Rough figures, taken from calculations and perturbed at random

N_O-Ge_Al in α-alumina [R-3c] was studied in approximate HSE, where its binding energy (positive if they attract) (Ge_Al(+1) + N_O(+1) → Ge_Al–N_O(+2)) equals -0.16 eV.
Within approximate HSE, Sc on Hf's site next to Si on Hf's site in HfO2 [Pca21] (remark: the host may rearrange around Sc_Hf–Si_Hf(+2); the host may rearrange around Sc_Hf(+1)) is found to have a binding energy (positive if they attract) (Sc_Hf(+1) + Si_Hf(+1) → Sc_Hf–Si_Hf(+2)) of 0.5 eV.
N on O's site next to Si on Zr's site in monoclinic ZrO2 [P21/c] was studied in approximate HSE, where its transition level above valence band (+3/+2) equals 1.85 eV.